Learned estimates of DFT results (not calculations):

FrRbRaSrBi2 (P-1), Rb and Fr on each other's sites, charge: 0 by ML-r²SCAN → energy to exchange two nearby atoms 0.0 eV
junction between PbHf0.25Ti0.75O3 and PbSnO3, coherently strained to (001)-oriented KTa0.5Nb0.5O3 by an ML model of a dielectric-dependent hybrid + spin-orbit coupling (remark: this method failed a lab check) → hole barrier from the first layer into the second 0.5 eV
C10H20N4O3 (P-1) by ML-r²SCAN → hole mass 10 m_e
CaAlO(BO3) (Pnma) by ML-r²SCAN → bulk modulus 131 GPa
Na6V7O14 (R-3) by ML-r²SCAN → bulk modulus 127 GPa
GaTe3 (Cmcm), (010) surface by ML-r2SCAN+rVV10 → work function 4.9 eV
YVMnGe2 (I-4m2) by ML-r²SCAN → shear modulus 63 GPa
Cs4TiMn2O7 (P-421c) by ML-r2SCAN+U → shear modulus 19 GPa
Fm-3m CaS(100)/Pm-3m Mg3NF3(100) stack by ML-r2SCAN+rVV10 (remark: this method failed a lab check) → work of separation 0.9 J/m²
(100)-oriented HfRh3Sb surface (I4mm) by an ML model of the study of adsorption in HSE06 (starting from r2SCAN's structures) → adsorption energy of H by HSE06 -0.8 eV
Ba2AuO2Br (R-3m) by ML-r²SCAN (remark: without LO-TO splitting) → highest zone-center phonon frequency 589 cm⁻¹
P41212 Ti5Si4(100) contact to R-3 Te4O9(0001) by ML-r2SCAN+rVV10 with HSE06 band edges (remark: this method failed a lab check) → electron barrier 0.5 eV
PdSn3/diamond(001) Schottky contact by ML-r2SCAN with HSE06 band edges (remark: this method failed a lab check) → electron barrier 4.6 eV
Y5Zn2Ga (I4/mcm) by ML-r²SCAN → plasma frequency 1.9 eV
junction between InGaN (In fraction 0.25) and In0.1875Al0.5Ga0.3125N, coherently strained to (0001)-oriented In0.25Al0.125Ga0.625N by ML-HSE06 + spin-orbit coupling (remark: this method failed a lab check) → electron barrier from the first layer into the second 0.7 eV
S76Sb14Ge10 glass by ML-r2SCAN+D3 (remark: a learned potential made the glass) → formation energy -0.1 eV/atom
CaYCo4Ge3 (Cmmm) by ML-r²SCAN → estimated band gap 0.0 eV
Ta2MoCo (P4/mmm) by ML-r²SCAN → resistivity at 300 K 21 μΩ cm
In2O3–La2O3–SnO2 glass (46.2 mol% In2O3, 21.8 mol% La2O3, 31.9 mol% SnO2) by ML-r2SCAN with HSE06's shift (remark: a learned potential made the glass; this method failed a lab check) → estimated Tauc gap 2.8 eV
junction between Cd0.75Mg0.25S0.4375Se0.5625 and InGaAs (In fraction 0.5), coherently strained to (001)-oriented InP by ML-HSE06 + spin-orbit coupling (remark: this method failed a lab check) → hole barrier from the first layer into the second -1.2 eV
Zr2Si2AsTe (Imm2) by ML-vdW-DF-cx → formation energy -0.8 eV per atom
C8H24Y2O20P4 (P21/m) by ML-HSE → estimated band gap 6.4 eV
PbScF7 (P21) by ML-r²SCAN → static dielectric constant 9
NbRu5Si4 (P4/mmm) by ML-r²SCAN → bulk modulus 270 GPa
Mg9Si5 (R-3), missing Mg atom by ML-r2SCAN with HSE06 band edges (remark: further charges may be stable) → transition level above valence band (0/-1) 0.0 eV
S51Ba44Sb5 glass by ML-r2SCAN with HSE06's shift (remark: a learned potential made the glass; this method failed a lab check) → estimated Tauc gap 2.4 eV
(0001)-oriented CoGa7Bi6Sb10 surface (R-3) by an ML model of the study of adsorption in HSE06 (starting from r2SCAN's structures) → adsorption energy of N by HSE06 1.1 eV
Mg5VRh6 (Cmmm) by ML-GGA-PBEsol → resistivity at 300 K 10 μΩ cm
TiB2/AlGaSb2(001) Schottky contact by ML-r2SCAN with HSE06 band edges (remark: this method failed a lab check) → electron barrier 0.5 eV
NdAlGe2O7 (P3m1), As on O's site by an ML model of the study of a defect (r2SCAN, against HSE06's band edges, with one trapped carrier's self-interaction removed) (remark: further charges may be stable) → defect's formation energy in mid-gap, under the growth that favours it 3.9 eV
film of Fm-3m SrF2(110) on Pmc21 ScAlN2(110) [wurtzite (10-10)], coincidence cell 2 by ML-r2SCAN+rVV10 with HSE06 band edges → valence offset (film less substrate) -4.7 eV
CdSi3P7 (I41/a) by ML-r2SCAN+rVV10 → hole mass 1.2 m_e